{"formula": "Pnma Sb2Se3(101)/P63/mmc BaAgSb(0001) junction", "xc": "ML-r2SCAN+rVV10 with HSE06 band edges", "valence band lineup (film measured from the substrate) [eV]": -1.5}
{"formula": "Pnma ScAlO3(100)/Cmc21 BaMgF4(010) junction", "xc": "ML-r2SCAN+rVV10 with HSE06 band edges", "valence band lineup (film measured from the substrate) [eV]": 2.9}
{"formula": "P63/mmc CuScO2(10-10) on Fd-3m Si(110)", "xc": "ML-r2SCAN+rVV10 with HSE06 band edges", "valence band lineup (film measured from the substrate) [eV]": -1.4}
{"formula": "Fm-3m LiBr(100)/Pnma SrH2(001) junction", "xc": "ML-r2SCAN+rVV10 with HSE06 band edges", "valence band lineup (film measured from the substrate) [eV]": -0.9}
{"formula": "P42/nmc ZrO2(101) on I4/mmm Ba4Sb2O(101)", "xc": "ML-r2SCAN+rVV10 with HSE06 band edges", "valence band lineup (film measured from the substrate) [eV]": -4.4}
{"formula": "P4/nmm BaHI(001) on P63/mmc GaS(0001)", "xc": "ML-r2SCAN+rVV10 with HSE06 band edges", "valence band lineup (film measured from the substrate) [eV]": 0.0}
{"formula": "P4/nmm WO3(001)/F-43m YPtSb(100) junction", "xc": "ML-r2SCAN+rVV10 with HSE06 band edges", "valence band lineup (film measured from the substrate) [eV]": -2.7}
{"formula": "Fm-3m RbI(100)/P63mc CdSe(10-10) junction, lattice match 2", "xc": "ML-r2SCAN+rVV10 with HSE06 band edges", "valence band lineup (film measured from the substrate) [eV]": -0.9}
{"formula": "P63/mmc MoTe2(0001)/F-43m LuNiSb(110) junction", "xc": "ML-r2SCAN+rVV10 with HSE06 band edges", "valence band lineup (film measured from the substrate) [eV]": -0.8}
{"formula": "P4/nmm SnO(001)/Pa-3 RuS2(100) junction", "xc": "ML-r2SCAN+rVV10 with HSE06 band edges", "valence band lineup (film measured from the substrate) [eV]": 1.1}
{"formula": "P2/c InNbO4(110)/Fm-3m PrN(100) junction, lattice match 2", "xc": "ML-r2SCAN+rVV10 with HSE06 band edges", "remark": "4f levels left out", "valence band lineup (film measured from the substrate) [eV]": -3.1}
{"formula": "P63/mmc AgCoO2(0001) on F-43m GaAs(110)", "xc": "ML-r2SCAN+rVV10 with HSE06 band edges", "valence band lineup (film measured from the substrate) [eV]": -0.7}
{"formula": "R-3 ZnPtF6(01-12)/Pnma CuSbS2(001) junction", "xc": "ML-r2SCAN+rVV10 with HSE06 band edges", "valence band lineup (film measured from the substrate) [eV]": -2.9}
{"formula": "Fm-3m BaS(100) on R-3m CdCN2(01-12)", "xc": "ML-r2SCAN+rVV10 with HSE06 band edges", "valence band lineup (film measured from the substrate) [eV]": 0.2}
{"formula": "Cmcm Sr2Ta2O7(010)/Fd-3m Si(110) junction, lattice match 3", "xc": "ML-r2SCAN+rVV10 with HSE06 band edges", "valence band lineup (film measured from the substrate) [eV]": -3.6}
{"formula": "I-42d CuGaSe2(101)/Cm ScAl3N4(010) [wurtzite (11-20)] junction", "xc": "ML-r2SCAN+rVV10 with HSE06 band edges", "valence band lineup (film measured from the substrate) [eV]": 1.5}